# Approximate values from a learned model for real and hypothetical materials (not simulated directly)

At the ML-r2SCAN+rVV10 level, the Mn5Ge3(10-10) [P63/mcm]/CuInS2(110) [I-42d] interface shows an interfacial dipole of -0.05 eV.
According to ML-r2SCAN+rVV10, Fm-3m Pb(110) on Fd-3m Lu2Sn2O7(110) has an interfacial dipole of 0.06 eV.
At the ML-r2SCAN+rVV10 level, the CaF2(110) [Fm-3m]/PbSe(110) [Fm-3m] interface shows an interfacial dipole of -0.98 eV.
At the ML-r2SCAN+rVV10 level, the SnSe(010) [Cmcm]/Ba3V2O8(0001) [R-3m] interface shows an interfacial dipole of 1.43 eV.
At the ML-r2SCAN+rVV10 level, the GaN(10-10) [P63mc]/KNdTe2(10-14) [R-3m] interface shows an interfacial dipole of 0.55 eV.
At the ML-r2SCAN+rVV10 level, the BN(0001) [P63/mmc]/SnTe(100) [Fm-3m] interface shows an interfacial dipole of -0.25 eV.
According to ML-r2SCAN+rVV10, the LaPb3(100) [Pm-3m]/Cs2S3(010) [Cmc21] interface has an interfacial dipole of 1.60 eV.
At the ML-r2SCAN+rVV10 level, the TiGe2(001) [Fddd]/GaP(110) [F-43m] interface shows an interfacial dipole of -0.77 eV.
At the ML-r2SCAN+rVV10 level, the LiBr(100) [Fm-3m]/Mg2Ge(110) [Fm-3m] interface shows an interfacial dipole of -0.95 eV.
According to ML-r2SCAN+rVV10, the AgGaTe2(110) [I-42d]/GaN(110) [F-43m] interface has an interfacial dipole of 0.10 eV.
At the ML-r2SCAN+rVV10 level, the ZnSe(110) [F-43m]/Ba3SiO5(110) [I4/mcm] interface shows an interfacial dipole of 2.42 eV.
According to ML-r2SCAN+rVV10, the In2O3(110) [Ia-3]/InSb(100) [F-43m] interface has an interfacial dipole of -0.02 eV.